These calculated values have been blurred a little, so none is exact.

The electron barrier obtained with approximate r2SCAN with HSE06 band edges for the PdIn/CdSe(0001) metal-semiconductor junction (remark: this method failed a lab check: a barrier's change between two contacts on one III–V crystal; this method failed a lab check: a barrier's change between two nitrides or other such compounds on Si or Ge) is 0.03 eV.
Question: For Fm-3m LaSb(100) on P63/mmc InGaO3(10-12) (remark: this method failed a lab check: a barrier's change between two metals on one substrate), what is the electron barrier in approximate r2SCAN+rVV10 with HSE06 band edges? Answer: -0.6 eV.
This section concerns the Cr/AlGaN2(10-10) metal-semiconductor junction (remark: this method failed its lab check), whose electron barrier in approximate r2SCAN with HSE06 band edges is 1.7 eV.
Approximate r2SCAN+rVV10 with HSE06 band edges | a tetragonal Ni2B(101) contact to hexagonal InGaO3(10-10) (remark: this method failed a lab check: a barrier's change between two metals on one substrate) | electron barrier | about -0.04 eV
Modelling a CsCl-type HoRh(110) contact to cubic Cu3TaSe4(110) (remark: this method failed a lab check: a barrier's change between two metals on one substrate; 4f levels left out) with approximate r2SCAN+rVV10 with HSE06 band edges, one finds that the electron barrier is about 1.0 eV.
The approximate r2SCAN+rVV10 with HSE06 band edges data give the electron barrier for an orthorhombic PtSi(100) contact to rhombohedral Bi4Te3(10-11) (remark: this method failed a lab check: a barrier's change between two metals on one substrate) as about -0.3 eV.
The approximate r2SCAN+rVV10 with HSE06 band edges electron barrier for single-layer MoTe2 on a NbS2 electrode (remark: this method failed a lab check: a barrier's change between two contacts, against spectra) is 1.56 eV.
The approximate r2SCAN with hybrid band edges number for the electron barrier of amorphous Pr0.9Sr0.1O1.45 on GaN (remark: a learned potential made the glass; this method failed a lab check: barrier for electrons; 4f levels left out) is 1.81 eV.
The predicted electron barrier for Cr on ZnO(000-1) (remark: this method failed its lab check), using approximate r2SCAN with HSE06 band edges, is -0.04 eV.
When the V3Si/O-terminated diamond(001) metal-semiconductor junction (remark: this method failed its lab check) is treated with approximate r2SCAN with HSE06 band edges, the electron barrier is about 2.80 eV.
The electron barrier for NiSb on 4H-SiC(0001) (remark: this method failed its lab check), according to approximate r2SCAN with HSE06 band edges, is 0.74 eV.
As for an amorphous Nb0.8Ti0.2O2.4/4H-SiC stack (remark: a learned potential made the glass; this method failed a lab check: barrier for electrons), the electron barrier with approximate r2SCAN with hybrid band edges comes out at about -0.20 eV.
System: fluorite-type SrF2(111) with a RuAl(110) overlayer; functional: approximate r2SCAN+rVV10 with HSE06 band edges; electron barrier: about 3.3 eV.
The approximate r2SCAN with HSE06 band edges functional places the electron barrier for the Hf4CuSi4/InGaP2(001) metal-semiconductor junction (remark: this method failed its lab check) at about 0.35 eV.
We report the approximate r2SCAN with HSE06 band edges electron barrier for the Cu2Sb/c-BN(001) metal-semiconductor junction (remark: this method failed its lab check) as about 3.50 eV.
